Estimates for ideal, clean interfaces

{"formula": "rubidium iodate (11-20) (R3m)/CdZnTe2(100) (P-4m2) [zincblende (110)] stack", "xc": "ML-predicted r²SCAN+rVV10", "work of separation [J/m²]": 0.58}